non-crystalline Ge59As14Sb7In20 | ML-r²SCAN+rVV10 (remark: a learned potential made the glass) | modulus of elasticity in tension 61 GPa
amorphous P51Ca17B17Si15 oxide | ML-r²SCAN+rVV10 (remark: a learned potential made the glass) | modulus of elasticity in tension 50.5 GPa
a-BTiLaOxNy (B:Ti:La = 66:27:7, O:N = 70:30) | ML-r²SCAN+rVV10 (remark: a learned potential made the glass) | modulus of elasticity in tension 87 GPa
a-ZrLaHfSiOxNy (Zr:La:Hf:Si = 43:31:16:10, O:N = 81:19) | ML-r²SCAN+rVV10 (remark: a learned potential made the glass) | modulus of elasticity in tension 112 GPa
a-In₀.₄₆Na₀.₃₁Si₀.₂₃O₁.₃₀₅ | ML-r²SCAN+rVV10 (remark: a learned potential made the glass) | modulus of elasticity in tension 72 GPa
amorphous Ni62Mo31B7 | ML-r²SCAN (remark: a learned potential made the glass; the modulus is about 15% above a fully relaxed glass's) | modulus of elasticity in tension 155 GPa
a-Sn₀.₄₆Zn₀.₂₄Ga₀.₁₅In₀.₁₅O₁.₆₁ | ML-r²SCAN+rVV10 (remark: a learned potential made the glass) | modulus of elasticity in tension 118 GPa
a-Zn₀.₇₇Ge₀.₁₅Sn₀.₀₈O₁.₂₃ | ML-r²SCAN+rVV10 (remark: a learned potential made the glass) | modulus of elasticity in tension 92 GPa
a-Al₀.₄₅Hf₀.₃₇Y₀.₁₈O₁.₆₈₅ | ML-r²SCAN+rVV10 (remark: a learned potential made the glass) | modulus of elasticity in tension 142 GPa
a-Ti₀.₅₃Nb₀.₃₃Sc₀.₀₉Zr₀.₀₅O₂.₁₂ | ML-r²SCAN+rVV10 (remark: a learned potential made the glass) | modulus of elasticity in tension 106 GPa
amorphous Ge41Sb9Te36Se14 | ML-r²SCAN+rVV10 (remark: a learned potential made the glass) | modulus of elasticity in tension 27.9 GPa
a-Fe₀.₅₂Ta₀.₃₅H₀.₁₃ | ML-r²SCAN (remark: a learned potential made the glass; the modulus is about 15% above a fully relaxed glass's) | modulus of elasticity in tension 144 GPa
amorphous Si73Ga19P8 oxide | ML-r²SCAN+rVV10 (remark: a learned potential made the glass) | modulus of elasticity in tension 62 GPa
a-Sb₀.₄₄Te₀.₁₈Se₀.₃₈ | ML-r²SCAN+rVV10 (remark: a learned potential made the glass) | modulus of elasticity in tension 20.3 GPa
a-Zn₀.₈₁Si₀.₁₉O₁.₁₉ | ML-r²SCAN+rVV10 (remark: a learned potential made the glass) | modulus of elasticity in tension 85 GPa
amorphous Al64La36 oxynitride with 30% N | ML-r²SCAN+rVV10 (remark: a learned potential made the glass) | modulus of elasticity in tension 114 GPa